Estimates for ideal, clean interfaces

Calculations on LaNi₂(100) deposited on Ta₂N(101̄0) with ML-r²SCAN+rVV10 yield a work of separation (WoS) of 3.6 J/m². With ML-r²SCAN+rVV10, we obtain for I4/mcm W2B(211) on C2/m CoGe(001) a work of separation (WoS) of 4.57 J/m². Calculations on Ag(111) deposited on cubic CuI(111)A with ML-r²SCAN+rVV10 (remark: this method failed a lab check: work of separation) yield a work of separation (WoS) of 0.68 J/m². Calculations on P63/mmc Hf(10-11) on F-43m AlP(110) with ML-r²SCAN+rVV10 (remark: this method failed a lab check: work of separation) yield a work of separation (WoS) of 2.62 J/m². With ML-r²SCAN+rVV10, we obtain for fcc Co(111) deposited on SnS(100) (remark: this method failed a lab check: work of separation) a work of separation (WoS) of 1.65 J/m². Calculations on Pd₃B(001) deposited on ZnO(112̄0) with ML-r²SCAN+rVV10 (remark: this method failed a lab check: work of separation) yield a work of separation (WoS) of 1.72 J/m². With ML-r²SCAN+rVV10, we obtain for BaMoO₃(111) deposited on YCu₅(0001) a work of separation (WoS) of 2.35 J/m². Calculations on TaSb₂(001) deposited on SrSb₂O₆(112̄0) with ML-r²SCAN+rVV10 (remark: this method failed a lab check: work of separation) yield a work of separation (WoS) of 3.5 J/m². With ML-r²SCAN+rVV10, we obtain for Ni(111) on N-ended Ti3AlN(001) (antiperovskite structure) (remark: this method has passed no lab check, and failed one on pairs that react) an interfacial cleavage energy of 3.77 J/m². Calculations on LiTl(110) deposited on ZrTe(112̄0) with ML-r²SCAN+rVV10 yield a work of separation (WoS) of 1.1 J/m². With ML-r²SCAN+rVV10, we obtain for 4H SiC(0001)B on P63/mmc Na3Sb(0001) a work of separation (WoS) of 1.39 J/m². Calculations on P63/mmc CuAlO2(10-10) on Pnma GeS(100) with ML-r²SCAN+rVV10 yield a work of separation (WoS) of 0.41 J/m². Calculations on TbMg(100) deposited on Ag₂SO₄(011) with ML-r²SCAN+rVV10 (remark: this method failed a lab check: work of separation) yield a work of separation (WoS) of 3.35 J/m². Calculations on P4/nmm HfSiS(001) on Fm-3m Co2MnSi(111) with ML-r²SCAN+rVV10 yield a work of separation (WoS) of 1.71 J/m². Calculations on NiMnSb(100) deposited on Na₂PtO₂(010) with ML-r²SCAN+rVV10 (remark: this method failed a lab check: work of separation) yield a work of separation (WoS) of 1.43 J/m². With ML-r²SCAN+rVV10, we obtain for Cmcm Fe3Al2Si4(021) on Pm-3m TbMg(110) a work of separation (WoS) of 2.69 J/m². With ML-r²SCAN+rVV10, we obtain for Ho(101̄0) deposited on HfH₂(112) a work of separation (WoS) of 2.67 J/m². With ML-r²SCAN+rVV10, we obtain for NdPt₂(110) deposited on Pd₃B(001) a work of separation (WoS) of 3.16 J/m². Calculations on Li(100) deposited on ZrGe₂(010) with ML-r²SCAN+rVV10 yield a work of separation (WoS) of 2.4 J/m². With ML-r²SCAN+rVV10, we obtain for NbC(100) deposited on PtS(101) (remark: this method failed a lab check: work of separation) a work of separation (WoS) of 1.45 J/m². With ML-r²SCAN+rVV10, we obtain for Pn-3m SiC2N4(100) on I4/mmm Sr4As2O(001) a work of separation (WoS) of 0.69 J/m². With ML-r²SCAN+rVV10, we obtain for the interface between Au(111) and calcium hexaboride-structured LaB₆(111) (remark: this method has passed no lab check, and failed one on pairs that react) an interfacial cleavage energy of 1.41 J/m². Calculations on DyH₂(110) deposited on Yb(110) with ML-r²SCAN+rVV10 yield a work of separation (WoS) of 1.72 J/m². Calculations on NaHoS₂(101̄4) deposited on AgLaOS(102) with ML-r²SCAN+rVV10 yield a work of separation (WoS) of 1.02 J/m². Calculations on Nb₃B₄(101) deposited on ScAlO₃(100) with ML-r²SCAN+rVV10 (remark: this method failed a lab check: work of separation) yield a work of separation (WoS) of 2.22 J/m². With ML-r²SCAN+rVV10, we obtain for Ni₃Sn₄(001) deposited on cubic C(110) (remark: this method failed a lab check: work of separation) a work of separation (WoS) of 2.77 J/m². With ML-r²SCAN+rVV10, we obtain for TaS₂(0001) deposited on Nb₃Au(100) a work of separation (WoS) of 2.43 J/m². With ML-r²SCAN+rVV10, we obtain for La(001) on Si2N2O(010) (sinoite structure) (remark: this method failed its lab check) an interfacial cleavage energy of 2.66 J/m². With ML-r²SCAN+rVV10, we obtain for Pnma Fe3C(010) on Pm-3m NiAl(110) a work of separation (WoS) of 3.55 J/m². With ML-r²SCAN+rVV10, we obtain for F-43m CuI(110) on I-42d AgGaSe2(101) a work of separation (WoS) of 0.22 J/m². Calculations on KrF₂(112) deposited on LaSeF(101̄2) with ML-r²SCAN+rVV10 yield a work of separation (WoS) of 1.89 J/m². With ML-r²SCAN+rVV10, we obtain for I41/amd Mo2N(101) on Fm-3m Ir(110) a work of separation (WoS) of 5.99 J/m².